Estimates, from a fitted model

Columns: ML-estimated specific electrical resistance [μΩ cm]; ML-estimated bulk modulus [GPa]; ML-estimated thermal conductivity [W m⁻¹ K⁻¹]; ML-estimated shear modulus [GPa]; ML-estimated heat of formation [eV/at.]
Co2 Ga2 Ho1: 42.9, 107, 20.6, 53, -0.50
Fm-3m YPd2Ge: 99, 119, 8.9, 24.3, -0.92
Co9 Se8: 102, 80, 5.7, 41.7, -0.33
Cu1 W3 (Pm-3m, No. 221): 24.6, 276, 35.2, 118, 0.17
VC0.836N0.044: 71, 264, 19.0, 176, -0.60
TiHfAlC: 27.2, 148, 35.1, 109, -0.76
W1 Zn6: 49.1, 103, 17.2, 55, 0.00
Be12 Fe3 P1: 54, 148, 21.8, 123, -0.23
CeCu2Ge1.96Sn0.04: 52, 96, 16.5, 52, -0.55
Eu16 Se7: 214, 32.2, 1.56, 19.0, -1.54
Fe1.0735Ru0.0565As: 619, 125, 3.13, 80, -0.23
Cs1 Ni2 P2: 61, 44.5, 14.9, 26.2, -0.61
Au1 Ga4 Nd1 Si2: 49.0, 90, 17.2, 40.6, -0.43
CeNi1.562Ru0.15As2: 126, 102, 2.30, 53, -0.90
Ce1 Sn1: 134, 58, 5.2, 30.5, -0.82
B2 Ce1 Hf2 Ru1: 84, 146, 5.3, 76, -0.70
Hf4Si3: 59, 151, 18.3, 99, -0.88
Mn3 Si5 Tm2: 209, 133, 3.64, 84, -0.61
B2 Co1 Mn2: 74, 201, 20.2, 127, -0.38
Eu1 Pd3 Si1 (P4mm, No. 99): 65, 107, 13.1, 39.4, -0.82
Ga0.8Ge0.2Pt: 48.0, 178, 16.6, 51, -0.57
Al6 Er2 Si4 V1: 51, 99, 17.0, 61, -0.41
C1 Ge2 Rh2 Tm1 (I4/mmm, No. 139): 107, 159, 9.4, 56, -0.60
As2 Ca1 Cr2: 51, 66, 17.9, 30.5, -0.60